Estimates from a network trained on simulations for materials that may not exist (not calculations).

ML-r2SCAN meta-GGA run on FeMn3(001) surface (space group Cmmm) finished: surface energy per unit area = 1.99 J/m^2
ML-r2SCAN+rVV10 run on amorphous hafnium aluminum zirconium oxide (Al/(Hf+Al+Zr) = 0.38, Zr/(Hf+Al+Zr) = 0.22) (remark: a learned potential made the glass) finished: Young's modulus (Y) = 150 GPa
ML-r2SCAN+rVV10 run on Sr6TeSe5 (space group C2/m) finished: electron effective mass = 0.38 m₀
ML-r2SCAN+rVV10 with HSE06 band edges run on Sr (111)/BeO (11−20) stack finished: n-type SBH = 3.52 eV
ML-r2SCAN+rVV10 run on Au (111) on a PrNbO4 (22-1) substrate (remark: this method failed a lab check) finished: interfacial work of separation = 0.78 J/m^2
ML-HSE06 with spin-orbit coupling where it matters, over all directions run on C21H16OS (space group P-1) finished: electron effective mass = 5.2 m₀
ML-r2SCAN meta-GGA run on amorphous Ge35In14S30Se21 (remark: a learned potential made the glass) finished: static dielectric constant = 21.6
ML-r2SCAN meta-GGA run on LiAlAs2S7 (space group C2), (001) surface, from the bulk band edges finished: valence band maximum below the vacuum level = 6.42 eV
ML-r2SCAN+rVV10 with HSE06 band edges run on film of SrF2 (110) on SnO (001) finished: valence-band offset (SrF2 minus SnO) = -4.48 eV
an ML model of a dielectric-dependent hybrid + SOC run on La0.5Bi0.5ScO3/KTa0.5Sb0.5O3 heterojunction on Ba0.5Pb0.5TiO3(001) (remark: this method failed a lab check) finished: valence-band offset (La0.5Bi0.5ScO3 minus KTa0.5Sb0.5O3) = 1.39 eV
ML-r2SCAN meta-GGA run on amorphous SiYAlTiON (26.3 at.% Si, 3.5 at.% Y, 3.5 at.% Al, 1.8 at.% Ti, 61.7 at.% O and 3.2 at.% N) (remark: a learned potential made the glass) finished: formation energy per atom (ΔE_f) = -2.91 eV/atom
ML-r2SCAN meta-GGA run on As3Cu2Mg3O12 (space group C2/c) finished: electron effective mass = 23.5 m₀
ML-r2SCAN meta-GGA run on LaMg12C3N5 (space group P-1), neutral N vacancy, N-rich finished: defect formation enthalpy ΔH_f = 3.10 eV
ML-r2SCAN meta-GGA run on Y5CuIn4 (space group P4/mmm) finished: bulk modulus B_0 = 63 GPa
ML-r2SCAN+rVV10 run on Ta2Se/ML GaSe contact finished: unrelaxed work of separation W_sep = 0.28 J/m^2
ML-r2SCAN meta-GGA run on Ca3Ir on amorphous Al2O3 with 2 O/nm² between them (remark: a learned potential made the glass) finished: unrelaxed work of separation = 2.60 J/m^2